Estimated by a model fitted to DFT

{"compound": "I4/m Ti5Te4(110) on Fm-3m Au(100)", "method": "ML-predicted r2SCAN+rVV10", "work of separation [J/m²]": 1.5}
{"compound": "Pm-3m TbHg (100) deposited on Fd-3m ZnAl2S4 (100)", "method": "ML-predicted r2SCAN+rVV10", "remark": "this method failed a lab check: work of separation", "work of separation [J/m²]": 3}
{"compound": "Pm-3n Nb3Ge (100) deposited on Pm-3m NiAl (110)", "method": "ML-predicted r2SCAN+rVV10", "work of separation [J/m²]": 3.3}
{"compound": "Fm-3m Au (100) deposited on P2_1/m TiS3 (001)", "method": "ML-predicted r2SCAN+rVV10", "remark": "this method failed a lab check: work of separation", "work of separation [J/m²]": 0.7}
{"compound": "P6_3/mmc CuScO2 (10-10) deposited on F-43m BP (110)", "method": "ML-predicted r2SCAN+rVV10", "work of separation [J/m²]": 1.1}
{"compound": "Pm-3m Ni3Si (100) deposited on Pm-3m ScRh3 (100)", "method": "ML-predicted r2SCAN+rVV10", "work of separation [J/m²]": 4.8}
{"compound": "I4/m Ti5Se4(100) on I41md TaAs(001)", "method": "ML-predicted r2SCAN+rVV10", "work of separation [J/m²]": 1.9}
{"compound": "Pm-3n Mo3Si (111) deposited on P-3m1 Sb2Te (0001)", "method": "ML-predicted r2SCAN+rVV10", "work of separation [J/m²]": 2.7}
{"compound": "C2221 Y3TaO7(100) on I-42d CuAlS2(110)", "method": "ML-predicted r2SCAN+rVV10", "work of separation [J/m²]": 1.1}
{"compound": "rutile-structured RuO2 (110) with a Li (110) overlayer", "method": "ML-predicted r2SCAN+rVV10", "remark": "this method has passed no lab check, and failed one on pairs that react", "work of separation [J/m²]": 3.5}
{"compound": "SiO2 (100) (rutile type) with a K (110) overlayer", "method": "ML-predicted r2SCAN+rVV10", "remark": "this method failed a lab check: a work of adhesion's change between two substrates", "work of separation [J/m²]": 0.8}
{"compound": "P-6m2 WC(11-20) on P-62m Pd2Si(0001)", "method": "ML-predicted r2SCAN+rVV10", "work of separation [J/m²]": 3.6}
{"compound": "P63/mmc VP(10-10) on I4/mmm Sr2TiO4(001)", "method": "ML-predicted r2SCAN+rVV10", "remark": "this method failed a lab check: work of separation", "work of separation [J/m²]": 0.4}
{"compound": "Fm-3m BaS (100) deposited on R-3m Ba2PCl (10-14)", "method": "ML-predicted r2SCAN+rVV10", "work of separation [J/m²]": 0.9}
{"compound": "Pnma ZrPtGe (001) deposited on P2_12_12 Pd7Se4 (010)", "method": "ML-predicted r2SCAN+rVV10", "work of separation [J/m²]": 2.8}
{"compound": "C2/m Sr2Ru3O10 (100) deposited on Fm-3m CoSi2 (111)", "method": "ML-predicted r2SCAN+rVV10", "work of separation [J/m²]": 2.2}
{"compound": "P4/mbm YB4 (110) deposited on Fm-3m Pb (111)", "method": "ML-predicted r2SCAN+rVV10", "work of separation [J/m²]": 1.8}
{"compound": "P6_3/mcm Hf5Ge3 (10-10) deposited on P6_3/mcm Hf5Al3N (10-10)", "method": "ML-predicted r2SCAN+rVV10", "work of separation [J/m²]": 4.3}
{"compound": "I-42d CuGaTe2(110) on I-42d CdSnP2(110)", "method": "ML-predicted r2SCAN+rVV10", "work of separation [J/m²]": 1.3}
{"compound": "P6_3/mmc Be (10-11) deposited on P6_3/mmc Ru (10-11)", "method": "ML-predicted r2SCAN+rVV10", "work of separation [J/m²]": 5}
{"compound": "Pnma Ni2Si(001) on Pm-3n Nb3Ge(110)", "method": "ML-predicted r2SCAN+rVV10", "work of separation [J/m²]": 4.5}
{"compound": "Pnma YAlO3 (100) deposited on Pnma Ba3GeO (010)", "method": "ML-predicted r2SCAN+rVV10", "work of separation [J/m²]": 1.3}
{"compound": "B-terminated aluminium diboride-structured MgB2 (10−14) with a Cd (0001) overlayer", "method": "ML-predicted r2SCAN+rVV10", "remark": "this method has passed no lab check, and failed one on pairs that react", "work of separation [J/m²]": 1.2}
{"compound": "Fd-3m MgAl2O4(100) on F-43m NbFeSb(100)", "method": "ML-predicted r2SCAN+rVV10", "work of separation [J/m²]": 2.1}